Estimated by a model fitted to DFT

{"formula": "rock-salt InTe(110) deposited on tetragonal PdHg(110)", "xc": "surrogate r2SCAN+rVV10", "work of separation per unit area [J/m²]": 1.37}
{"formula": "γ′-Cu3Al(001) deposited on C15 MgCu2(111)", "xc": "surrogate r2SCAN+rVV10", "work of separation per unit area [J/m²]": 3.27}
{"formula": "rock-salt MgO(100) deposited on tetragonal Cu2CdSiTe4(110)", "xc": "surrogate r2SCAN+rVV10", "work of separation per unit area [J/m²]": 0.41}
{"formula": "tetragonal Mo3B2(100) deposited on cubic LuNiSb(110)", "xc": "surrogate r2SCAN+rVV10", "remark": "this method failed a lab check: work of separation", "work of separation per unit area [J/m²]": 3.37}
{"formula": "L10 NbIr(110) deposited on tetragonal Ti2N(110)", "xc": "surrogate r2SCAN+rVV10", "work of separation per unit area [J/m²]": 4.69}
{"formula": "Fm-3m GeTe(100) on P-3m1 MgAl2C2(0001)", "xc": "surrogate r2SCAN+rVV10", "work of separation per unit area [J/m²]": 0.88}
{"formula": "Pnma SrRuO3(010) on Pnma Ir3Si4(100)", "xc": "surrogate r2SCAN+rVV10", "work of separation per unit area [J/m²]": 3.86}
{"formula": "cubic YP(100) deposited on trigonal Ag2F(10-10)", "xc": "surrogate r2SCAN+rVV10", "work of separation per unit area [J/m²]": 1.79}
{"formula": "P-3m1 PtSe2(0001) on Fm-3m VH2(110)", "xc": "surrogate r2SCAN+rVV10", "work of separation per unit area [J/m²]": 1.12}
{"formula": "Ama2 Sr2GeSe4(100) on R-3 ZnTiO3(10-14)", "xc": "surrogate r2SCAN+rVV10", "work of separation per unit area [J/m²]": 0.61}
{"formula": "I4/mcm Cr5B3(101) on Fm-3m CaF2(110)", "xc": "surrogate r2SCAN+rVV10", "remark": "this method failed a lab check: work of separation", "work of separation per unit area [J/m²]": 0.9}
{"formula": "tetragonal CoPt(100) deposited on tetragonal Y2BiO2(103)", "xc": "surrogate r2SCAN+rVV10", "work of separation per unit area [J/m²]": 2.17}
{"formula": "rhombohedral Ti2O3(01-12) deposited on hexagonal WN(0001)", "xc": "surrogate r2SCAN+rVV10", "work of separation per unit area [J/m²]": 3.97}
{"formula": "Fm-3m NbN(100) on P-3m1 Sb2Te(0001)", "xc": "surrogate r2SCAN+rVV10", "work of separation per unit area [J/m²]": 0.82}
{"formula": "cubic Laves phase ZrW2(110) deposited on pyrochlore Ca2Ta2O7(110)", "xc": "surrogate r2SCAN+rVV10", "remark": "this method failed a lab check: work of separation", "work of separation per unit area [J/m²]": 1.84}
{"formula": "cubic PbS(100) deposited on tetragonal BaO2(001)", "xc": "surrogate r2SCAN+rVV10", "work of separation per unit area [J/m²]": 0.41}